Estimates, from a fitted model

# ML-estimated Young modulus [GPa]; ML-estimated bulk modulus B [GPa]; ML-estimated coefficient of linear thermal expansion [ppm/°C]; ML-estimated Debye temperature [K]
NbGa2, 204, 130, 11.0, 390
NbZr₀.₂₆Hf₀.₇₄CoC₃, 374, 260, 7.2, 587
HoB0.95Bi0.05O3 [C2/c], 185, 160, 7.1, 485
NaTm₂Mn₁₂Sn₁₂, 114, 71, 17.2, 310
Sn₀.₈Pb₀.₂, 43.4, 47, 19.5, 154
NaSi₀.₆₆Ge₀.₃₄, 31.3, 26, 30.4, 291
Ti₀.₈₄In₀.₁₆ [P6₃/mmc], 127, 110, 10.0, 364
Ta₂.₅Mn₀.₅, 216, 210, 7.0, 280
Ta₀.₃₀₃₆B₀.₀₂₆₄Fe₀.₂₂Ga₀.₄₅, 245, 190, 10.4, 376
ZnSnPHO₅, 67, 48, 11.6, 326
Sn₀.₀₅C₀.₉₉Sb₀.₉₅, 105, 63, 9.8, 302
Sn₀.₁₅Pb₀.₈₅, 28.6, 41, 26.9, 106
SbNbCr₂Te₈, 49.0, 37, 13.1, 172
LiCa, 13.4, 15, 34.6, 241
ZnGe₂, 86, 65, 14.2, 297
LaAl₀.₂₃Ni₄.₇₇, 161, 140, 11.8, 371
HfCr₆Cd₃O₁₄, 172, 200, 5.6, 458
LaFe₄Co₁₂, 164, 150, 9.4, 372
Yb₀.₅Lu₀.₅, 35.1, 25, 18.7, 130
CeMn₂ [P6₃/mmc], 84, 68, 13.5, 241
CsN [F4̄3m], 16.2, 14, 32.1, 120
Ag₀.₉₇F₀.₀₃, 85, 110, 19.5, 226
K2Sn2Sb4O9, 61, 45, 15.8, 270
Rh4Te, 172, 200, 10.3, 292
SrIrNi, 123, 110, 12.2, 229
BaCaSi, 47.0, 33, 15.4, 245
Ba₃Zr₂O₇, 174, 130, 9.5, 456
Nb₀.₃₃Fe₀.₃₂₅Ge₀.₀₁Al₀.₃₃₅, 226, 180, 9.8, 453
Zr₃Si₀.₅₈Sn₀.₄₂C₂, 269, 160, 8.1, 535
Lu3CeCd9, 78, 65, 17.0, 193
Zr₃Si₀.₃Ge₀.₇C₂, 278, 170, 8.0, 559
Li₂Ge₂W₂O₁₁, 132, 90, 8.9, 426